A fitted model's guesses for known or invented materials.

When Na5Zr10Ti5Ni12Pd18 (space group P-1) is calculated with ML-r²SCAN, the formation energy is -0.5 eV per atom. When the (061) face of Ca4SiSe2 (space group Cmcm) is calculated with ML-r²SCAN, the ionization potential is 2.9 eV.